A fitted model's guesses for possibly hypothetical materials (not calculations).

We ran ML-r2SCAN on Ti6Ge (#12) and found that its bulk modulus is 118 GPa.

When Sn2Ge (R3m) is calculated with ML-r2SCAN, the bulk modulus is 47.6 GPa.